Estimated by a model fitted to DFT

Compound, Method, Remark, Reversible work per unit area to separate the interface into two free surfaces [J m-2]
fluorite-structured lead fluoride (111) covered by gallium (010), estimated r2SCAN+rVV10, this method failed a lab check: a work of adhesion's change between two substrates, 0.79